## LiPrO₂ [P2₁/c], point defect Mg_Pr, at the allowed chemical potentials that minimize its formation energy
ML-r²SCAN with HSE06 band edges results
remark: further charges may be stable
formation energy ΔE_f with the Fermi level at the center of the bandgap: 0.78 eV